Surrogate-model predictions for known or invented materials:

B1 lithium fluoride (100)/tetragonal zinc diphosphide (001) / ML-r²SCAN+rVV10 with HSE06 band edges / valence band lineup (LiF measured from ZnP2): -5.03 eV
monoclinic bismuth vanadate (010)/orthorhombic distrontium silicide (010), coincidence cell 3 / ML-r²SCAN+rVV10 with HSE06 band edges / valence band lineup (BiVO4 measured from Sr2Si): -2.61 eV
R-3m SrCN2(01-12) on F-43m AlP(110) / ML-r²SCAN+rVV10 with HSE06 band edges / valence band lineup (SrCN2 measured from AlP): -1.94 eV
Cmc21 ZrGeTe4(010) on Fd-3m Si(111) / ML-r²SCAN+rVV10 with HSE06 band edges / valence band lineup (ZrGeTe4 measured from Si): 0.29 eV